Estimates for ideal, clean interfaces

Task: estimate the estimated r2SCAN+rVV10 result for Fe (110) [Im-3m] on W (111) [Im-3m].
Answer: work of separation 4.85 J/m²

Q: What does estimated r2SCAN+rVV10 give for Nb5B6 (010) [Cmmm] on MgPd (111) [Pm-3m]?
A: The work of separation is 3.59 J/m².

Q: What does estimated r2SCAN+rVV10 give for Zr2InN (10-10) [P6_3/mmc] on As (0001) [R-3m]?
A: The work of separation is 1.19 J/m².

Task: estimate the estimated r2SCAN+rVV10 result for ZnCr2O4 (111) [Fd-3m] on K3Sb (0001) [P6_3/mmc].
Answer: work of separation 1.42 J/m²